Estimates from a network trained on simulations for known or invented materials (not first-principles results)

Crystal, Space group, Functional, Remark, Result
C9H12BrNO3S, P-1, ML-DFT-HSE06, -, predicted bandgap 4.82 eV
Nb5 Ru4 Si4, "I4/m, tetragonal", ML-DFT-r2SCAN, -, G-modulus 106 GPa
Hf2Zn3FeNi4Pd3, C2, ML-DFT-r2SCAN, -, G-modulus 54 GPa
tetragonal V3B2(100)/trigonal SrMg2N2(0001) contact, -, ML-r2SCAN+rVV10 with HSE06 band edges, this method failed a lab check, n-SBH 0.75 eV